# Values estimated by a neural network

| Crystal | Symmetry | Case | Method | Result |
|---|---|---|---|---|
| LaSrO<sub>3</sub> | P1 | - | ML-r²SCAN | lattice contribution to the thermal conductivity at 300 K (directional average, single isotope per element, r2SCAN + BTE) 2.43 W/m·K |
| Zr<sub>2</sub>Ca<sub>2</sub>O<sub>7</sub> | Fd-3m | at 300 kelvin | ML-r²SCAN | lattice contribution to thermal conductivity in the isotopically pure limit 2.17 W/m·K |
| CrNaSe<sub>2</sub> | P-3m1 | at 300 kelvin | ML-r²SCAN | lattice contribution to thermal conductivity in the isotopically pure limit 6.8 W/m·K |
| ZnGe<sub>2</sub>O<sub>5</sub> | P-1 | at 300 kelvin | ML-r²SCAN | lattice contribution to thermal conductivity in the isotopically pure limit 5.7 W/m·K |
| BiInO<sub>3</sub> | R3c | at 300 kelvin | ML-r²SCAN | lattice contribution to thermal conductivity in the isotopically pure limit 4.1 W/m·K |
| Na3CeY2S6 | C2/m | - | ML-r2SCAN+rVV10 | lattice contribution to the thermal conductivity at 300 K (directional average, single isotope per element, r2SCAN + BTE) 3.6 W/m·K |
| Zn<sub>3</sub>HgSe<sub>4</sub> | Pmn2<sub>1</sub> | at 300 kelvin | ML-r²SCAN | lattice contribution to thermal conductivity in the isotopically pure limit 2.66 W/m·K |
| FeCa<sub>2</sub>O<sub>3</sub>Br | P4/nmm | at 300 kelvin | ML-r2SCAN+U | lattice contribution to thermal conductivity in the isotopically pure limit 3.8 W/m·K |
| CdAgLaAs<sub>2</sub> | P3m1 | at 300 kelvin | ML-r²SCAN | lattice contribution to thermal conductivity in the isotopically pure limit 1.62 W/m·K |
| YSr<sub>2</sub>SbO<sub>6</sub> | P4<sub>2</sub>/mnm | - | ML-r²SCAN | lattice contribution to the thermal conductivity at 300 K (directional average, single isotope per element, r2SCAN + BTE) 2.60 W/m·K |
| Mn<sub>2</sub>BaAsP | I4mm | temperature: 300 | ML-r2SCAN+rVV10 | lattice contribution to the thermal conductivity at 300 K (directional average, single isotope per element, r2SCAN + BTE) 4.7 W/m·K |
| Au<sub>5</sub>Bi<sub>3</sub>S<sub>12</sub> | Ia-3d | at 300 kelvin | ML-r²SCAN | lattice contribution to thermal conductivity in the isotopically pure limit 0.57 W/m·K |
| MnSrBaB<sub>2</sub>O<sub>6</sub> | P-1 | at 300 kelvin | ML-r2SCAN+U | lattice contribution to thermal conductivity in the isotopically pure limit 1.92 W/m·K |
| LaSnSrSbO<sub>6</sub> | Pc | - | ML-r2SCAN+rVV10 | lattice contribution to the thermal conductivity at 300 K (directional average, single isotope per element, r2SCAN + BTE) 2.50 W/m·K |
| VCr<sub>2</sub>FeO<sub>8</sub> | C2/c | at 300 kelvin | ML-r2SCAN+U | lattice contribution to thermal conductivity in the isotopically pure limit 8.4 W/m·K |
| Ca<sub>3</sub>TeS<sub>2</sub> | Ia-3 | temperature: 300 | ML-r2SCAN+rVV10 | lattice contribution to the thermal conductivity at 300 K (directional average, single isotope per element, r2SCAN + BTE) 4.4 W/m·K |
| Ga<sub>2</sub>GeO<sub>5</sub> | P2/m | temperature: 300 | ML-r²SCAN | lattice contribution to the thermal conductivity at 300 K (directional average, single isotope per element, r2SCAN + BTE) 12.9 W/m·K |
| LiZn2InTe4 | I-42m | - | ML-r2SCAN+rVV10 | lattice contribution to the thermal conductivity at 300 K (directional average, single isotope per element, r2SCAN + BTE) 7.3 W/m·K |
| V<sub>4</sub>SiO<sub>6</sub> | Pnma | at 300 kelvin | ML-r2SCAN+U | lattice contribution to thermal conductivity in the isotopically pure limit 16.9 W/m·K |
| InHg<sub>2</sub>LiSb<sub>4</sub> | Pc | temperature: 300 | ML-r²SCAN | lattice contribution to the thermal conductivity at 300 K (directional average, single isotope per element, r2SCAN + BTE) 0.54 W/m·K |
| SnCdCu<sub>2</sub>SeS<sub>3</sub> | Cm | at 300 kelvin | ML-r²SCAN | lattice contribution to thermal conductivity in the isotopically pure limit 5.2 W/m·K |
| Rb2S7 | C2/m | - | ML-r2SCAN+rVV10 | lattice contribution to the thermal conductivity at 300 K (directional average, single isotope per element, r2SCAN + BTE) 0.54 W/m·K |
| Pt<sub>2</sub>Mo<sub>3</sub>Zn<sub>3</sub>V<sub>2</sub>O<sub>20</sub> | C2/m | at 300 kelvin | ML-r2SCAN+U | lattice contribution to thermal conductivity in the isotopically pure limit 3.4 W/m·K |
| SnMgAg<sub>2</sub>Se<sub>4</sub> | Pc | at 300 kelvin | ML-r²SCAN | lattice contribution to thermal conductivity in the isotopically pure limit 0.50 W/m·K |
| digallium pentatelluride | Cmc2<sub>1</sub> | at 300 kelvin | ML-r2SCAN+rVV10 | lattice contribution to thermal conductivity in the isotopically pure limit 2.63 W/m·K |
| Sn<sub>3</sub>Rb<sub>2</sub>O<sub>7</sub> | Pnma | - | ML-r²SCAN | lattice contribution to the thermal conductivity at 300 K (directional average, single isotope per element, r2SCAN + BTE) 4.8 W/m·K |
| Be4O3(TeO4) | P1 | - | ML-r²SCAN | lattice contribution to the thermal conductivity at 300 K (directional average, single isotope per element, r2SCAN + BTE) 18.3 W/m·K |
| CuMgSe<sub>2</sub>O<sub>8</sub> | P2<sub>1</sub>/c | at 300 kelvin | ML-r²SCAN | lattice contribution to thermal conductivity in the isotopically pure limit 4.2 W/m·K |
| CP<sub>2</sub>O<sub>4</sub> | Aea2 | at 300 kelvin | ML-r2SCAN+U | lattice contribution to thermal conductivity in the isotopically pure limit 7.2 W/m·K |
| TiMg<sub>3</sub>Li<sub>2</sub>O<sub>6</sub> | P2<sub>1</sub>/c | temperature: 300 | ML-r²SCAN | lattice contribution to the thermal conductivity at 300 K (directional average, single isotope per element, r2SCAN + BTE) 6.2 W/m·K |
| CuNi2TeO6 | P1 | at 300 K | ML-r2SCAN+U | lattice contribution to thermal conductivity in the isotopically pure limit 8.0 W/m·K |
| BeMg<sub>2</sub>O<sub>3</sub> | Cmc2<sub>1</sub> | at 300 kelvin | ML-r²SCAN | lattice contribution to thermal conductivity in the isotopically pure limit 27.5 W/m·K |